# Machine-learning estimates for possibly hypothetical materials

Calculations on CdCa4S5 (P3m1) with ML-r²SCAN yield a shear modulus of 11.4 GPa.
Calculations on Pb6SiO8 (F-43m) with ML-r2SCAN+rVV10 yield a shear modulus of 19.8 GPa.
Calculations on Mg2ZnCu4Au (Imm2) with ML-r²SCAN yield a shear modulus of 34.6 GPa.
Calculations on Rb2NaBr3 (Pnma) with ML-r2SCAN+rVV10 yield a shear modulus of 7.5 GPa.
With ML-r²SCAN, we obtain for NbHf3Sr24O32 (P4/mmm) a shear modulus of 56 GPa.
Calculations on ordered FeTe1.5S0.5 (Pm) with ML-r²SCAN yield a shear modulus of 31.8 GPa.
Calculations on PdCa2GeO6 (P21/c) with ML-r2SCAN+U yield a shear modulus of 92 GPa.
With ML-r²SCAN, we obtain for IrGa3Zn2Nd6La3 (P-62m) a shear modulus of 20.4 GPa.
With ML-r²SCAN, we obtain for Ir2ZnCaBa4 (C2/m) a shear modulus of 7.9 GPa.
With ML-r²SCAN, we obtain for Sn2CoDy (P-1) a shear modulus of 31.0 GPa.
With ML-r²SCAN, we obtain for PbSnCe2Ba4O12 (I-4m2) a shear modulus of 59 GPa.
With ML-r²SCAN, we obtain for Y2CrIn (P4/mmm) a shear modulus of 34.7 GPa.
With ML-r²SCAN, we obtain for CaMo13P9 (R3) a shear modulus of 93 GPa.
Calculations on Ca2Ag3Ge2 (P4332) with ML-r²SCAN yield a shear modulus of 30.4 GPa.
Calculations on MgCaSrSi3 (Cmm2) with ML-r²SCAN yield a shear modulus of 38.7 GPa.
Calculations on Ga3ScO6 (Ia-3) with ML-r2SCAN+U yield a shear modulus of 88 GPa.
Calculations on InIr2Si2 (I4/mmm) with ML-r²SCAN yield a shear modulus of 63 GPa.
Calculations on Cu3Ni9Ta4 (Pmm2) with ML-GGA-PBEsol yield a shear modulus of 83 GPa.
Calculations on UBa2Tl3S6 (C2/m) with ML-r²SCAN yield a shear modulus of 15.4 GPa.
Calculations on Mg6O5N (C2/m) with ML-r²SCAN yield a shear modulus of 125 GPa.
Calculations on MgHf6Tl12 (Fmmm) with ML-r2SCAN+rVV10 yield a shear modulus of 24.2 GPa.
With ML-r²SCAN, we obtain for Co7LaCa2B2 (R-3m) a shear modulus of 48.2 GPa.
Calculations on V17GeO30 (P-62m) with ML-r2SCAN+U yield a shear modulus of 87 GPa.
Calculations on FeGa9V2La3 (Cmcm) with ML-r²SCAN yield a shear modulus of 56 GPa.
Calculations on Li5Cu3O6 (P4/mbm) with ML-r2SCAN+U+rVV10 yield a shear modulus of 41.2 GPa.
Calculations on Zr4C2As (Cmcm) with ML-r²SCAN yield a shear modulus of 105 GPa.
With ML-r2SCAN+rVV10, we obtain for MgRuB (Fddd) a shear modulus of 64 GPa.
Calculations on VAlO4 (I41md) with ML-r²SCAN yield a shear modulus of 127 GPa.
Calculations on La5GdAl4Te3Pd (I4/m) with ML-r²SCAN yield a shear modulus of 32.6 GPa.
With ML-r²SCAN, we obtain for W6Tl12Zr15C17 (Amm2) a shear modulus of 62 GPa.
With ML-r2SCAN+rVV10, we obtain for CoGaNbS5 (P21/m) a shear modulus of 22.8 GPa.
Calculations on BaRaEr4Co2O10 (I4/mmm) with ML-r2SCAN+U yield a shear modulus of 76 GPa.